1. AlN (11-20) covered by TeO3 (01-12), fit 2: ML-r2SCAN+rVV10 with HSE06 band edges conduction band offset E_c(TeO3) − E_c(AlN) -3.59 eV
2. I41/amd ZrSiO4(100) on Fd-3m C(111): ML-r2SCAN+rVV10 with HSE06 band edges conduction band offset E_c(ZrSiO4) − E_c(C) -1.34 eV
3. CuAlS2 (101) covered by AlTaO4 (010): ML-r2SCAN+rVV10 with HSE06 band edges conduction band offset E_c(AlTaO4) − E_c(CuAlS2) -0.99 eV
4. BaAgSb (0001) covered by MgPdF6 (01-12): ML-r2SCAN+rVV10 with HSE06 band edges conduction band offset E_c(MgPdF6) − E_c(BaAgSb) 0.04 eV
5. GaAs (111)A covered by La2O2Te (101), fit 3: ML-r2SCAN+rVV10 with HSE06 band edges conduction band offset E_c(La2O2Te) − E_c(GaAs) 0.75 eV
6. Ca3BN3 (110) covered by Nb2O5 (100): ML-r2SCAN+rVV10 with HSE06 band edges conduction band offset E_c(Nb2O5) − E_c(Ca3BN3) -0.54 eV
7. SnO2 (100) covered by InGaSb2 (100) [zincblende (110)]: ML-r2SCAN+rVV10 with HSE06 band edges conduction band offset E_c(InGaSb2) − E_c(SnO2) 0.57 eV
8. SrHfO3 (010) covered by Na2HgO2 (001): ML-r2SCAN+rVV10 with HSE06 band edges conduction band offset E_c(Na2HgO2) − E_c(SrHfO3) -3.13 eV
9. Bi2OS2 (001) covered by cubic CsPbBr3 (110): ML-r2SCAN+rVV10 with HSE06 band edges conduction band offset E_c(CsPbBr3) − E_c(Bi2OS2) 0.50 eV
10. Fm-3m PbS(110) on F-43m GaSb(110): ML-r2SCAN+rVV10 with HSE06 band edges conduction band offset E_c(PbS) − E_c(GaSb) -0.86 eV
11. Pnma SrHfO3(010) on I41/amd BaCu2O2(001): ML-r2SCAN+rVV10 with HSE06 band edges conduction band offset E_c(SrHfO3) − E_c(BaCu2O2) 1.76 eV
12. Zn2SnO4 (010) [spinel (110)] covered by Li3N (10-10), fit 3: ML-r2SCAN+rVV10 with HSE06 band edges conduction band offset E_c(Li3N) − E_c(Zn2SnO4) 0.98 eV
13. CaAgAs (10-10) covered by Mg2NF (001): ML-r2SCAN+rVV10 with HSE06 band edges conduction band offset E_c(Mg2NF) − E_c(CaAgAs) 1.24 eV
14. Fd-3m Mg2GeO4(111) on I4/mmm Ca4P2O(101), fit 2: ML-r2SCAN+rVV10 with HSE06 band edges conduction band offset E_c(Mg2GeO4) − E_c(Ca4P2O) -0.33 eV
15. NbRuSb (110) covered by AgScO2 (0001), fit 3: ML-r2SCAN+rVV10 with HSE06 band edges conduction band offset E_c(AgScO2) − E_c(NbRuSb) 1.18 eV
16. Pnma CaSnO3(001) on P31c Ge3N4(10-10): ML-r2SCAN+rVV10 with HSE06 band edges conduction band offset E_c(CaSnO3) − E_c(Ge3N4) -1.51 eV